Estimated by a model fitted to DFT

We ran surrogate HSE06 on B substituting for C adjacent to the N interstitial in 4H-SiC (P63mc) and found that its fixed-charge binding energy for B_C(0) + N_i(+1) → B_C–N_i(+1) is 2.57 eV.

When the 1NN complex of Sc at a site normally held by Ga with Hf occupying one Ga site in wurtzite GaN is calculated with surrogate HSE06, the charge-conserving binding energy for Hf_Ga(+1) + Sc_Ga(0) → Hf_Ga–Sc_Ga(+1) is 0.1 eV.

When substitutional Zn on the Al site in the first coordination shell of W on the Al sublattice in α-Al2O3 is calculated with ML-HSE06, the binding energy (positive if they attract) (W_Al(+3) + Zn_Al(-1) → W_Al–Zn_Al(+2)) is 1.44 eV.

When the La_Hf-Be_i complex in monoclinic HfO2 (P21/c) is calculated with ML-HSE06, the complex binding energy, La_Hf(-1) + Be_i(0) → La_Hf–Be_i(-1) is 0.29 eV.

We ran ML-estimated HSE06 on the B_In-O_i complex in zinc-blende InP and found that its binding energy for B_In(0) + O_i(0) → B_In–O_i(0) is 0.45 eV.

When the Zn vacancy paired with an extra Li atom between lattice sites at nearest-neighbour distance in wurtzite ZnO is calculated with ML-HSE06, the fixed-charge binding energy for v_Zn(0) + Li_i(+1) → v_Zn–Li_i(+1) is 1.16 eV.

When the Ag_Ga-O_i complex in beta-Ga2O3 (C2/m) is calculated with ML-HSE06, the binding energy (positive if they attract) (Ag_Ga(0) + O_i(0) → Ag_Ga–O_i(0)) is 1.18 eV.

When Cd on Sn's site next to In on Sn's site in rutile SnO2 is calculated with surrogate HSE06, the equilibrium binding energy at the conduction band's bottom is -0.8 eV.

We ran ML-predicted HSE06 on substitutional C on the N sublattice paired with In substituting for Al in wurtzite AlN and found that its pair binding energy at total charge +3 is 0.92 eV.

When a nearest-neighbor pair of a vacancy on the Al site and the Al vacancy in rhombohedral LaAlO3 is calculated with ML-estimated HSE06, the binding energy (positive if they attract) (v_Al(-1) + v_Al(0) → v_Al–v_Al(-1)) is 1.06 eV.

When the Ba_In-Ta_In complex in InGaZnO4 (P2/m) (an ordered alloy) is calculated with estimated HSE06, the neutral-state association energy is 3.07 eV.

We ran ML-predicted HSE06 hybrid DFT on Ni at an interstitial site paired with vanadium at an interstitial site in diamond-cubic Ge (Fd-3m) and found that its binding energy (positive if they attract) (Ni_i(0) + vanadium_i(+2) → Ni_i–vanadium_i(+2)) is 0.19 eV.

We ran ML-estimated HSE06 on Cl substituting for C immediately neighbouring the H_i defect in diamond and found that its binding energy (positive if they attract) (Cl_C(0) + H_i(0) → Cl_C–H_i(0)) is 3.66 eV.

When Sn substituting for Si paired with a Sr atom occupying a Si site in α-quartz SiO2 is calculated with ML-HSE06, the energy released by the reaction Sn_Si(0) + Sr_Si(+1) → Sn_Si–Sr_Si(+1) is 0.6 eV.

When the first-neighbour pair formed by a single C interstitial and Ga occupying one Zn site in zinc-blende ZnSe is calculated with ML-estimated HSE06, the binding energy (positive if they attract) (Ga_Zn(+1) + C_i(+2) → Ga_Zn–C_i(+3)) is -0.67 eV.

When a complex of substitutional S on the O site and Mo substituting for In at nearest-neighbour separation in bixbyite In2O3 is calculated with ML-predicted HSE06, the binding energy (positive if they attract) (Mo_In(+3) + S_O(+2) → Mo_In–S_O(+5)) is -1.63 eV.

We ran surrogate HSE06 on As on the O site paired with substitutional Sr on the Ge sublattice in quartz-type GeO2 and found that its binding energy (positive if they attract) (As_O(+1) + Sr_Ge(+1) → As_O–Sr_Ge(+2)) is 5.35 eV.

We ran ML-HSE06 on interstitial C next to interstitial Ni in silicon and found that its reaction energy gain for C_i(-1) + Ni_i(0) → C_i–Ni_i(-1) is 0.92 eV.

We ran estimated HSE06 on the Fe_i-P_i complex in zinc-blende GaP (F-43m) and found that its binding energy (attraction positive) for Fe_i(0) + P_i(0) → Fe_i–P_i(0) is 1.05 eV.

We ran estimated HSE06 on Mo on B's site next to interstitial Ni in c-BAs and found that its E_B (neutral) is 0.36 eV.

We ran ML-HSE06 on sodium in place of one boron atom next to scandium replacing a boron atom in cubic BN and found that its binding energy with pair and constituents neutral is 1.11 eV.

When Zr on Mg's site next to interstitial Mn in rock-salt MgO is calculated with surrogate HSE06, the charge-conserving binding energy for Zr_Mg(+2) + Mn_i(0) → Zr_Mg–Mn_i(+2) is 0.49 eV.

When a Fe_i interstitial beside the S vacancy in 2H-MoS2 (P63/mmc) is calculated with ML-HSE06, the neutral-state association energy is 2.59 eV.

We ran ML-estimated HSE06 on a Be atom at an interstitial site beside a La_Hf substitution in hafnon, HfSiO4 and found that its fixed-charge binding energy for La_Hf(-1) + Be_i(-2) → La_Hf–Be_i(-3) is -0.22 eV.